Estimates from a network trained on simulations (not simulated directly):

Task: estimate the ML-DFT-r2SCAN result for AgBiSi2Se6 (space group C2/c).
Answer: inverse volume compressibility 31 GPa